ML estimates for materials that may not exist (not simulated directly):

formula; symmetry; system; theory; remark; result
BaPbAg2Se2F2; #99; V_{F} defect; ML-r²SCAN with HSE06 band edges; further charges may be stable; ε(+/0) − Ev 1.6 eV
LiScRh4O8; F-43m; at 300 K; ML-DFT-r2SCAN; -; isotopically pure κph 33 W/(m·K)